Values estimated by a neural network (not simulated directly):

compound & theory & remark & work of separation [J/m²] \\
\hline
zinc-blende ZnTe(110) on tetragonal PbTiO$_3$(100) & ML-r2SCAN+rVV10 & this method failed a lab check & 0.39 \\